These calculated values have been blurred a little, so none is exact

compound; space group; system; method; hopping barrier for long-range diffusion (in all three dimensions) [eV]
CdTe; F-43m; Br on interstitial sites carrying total charge -1, zinc-blende; approximate HSE06; 0.58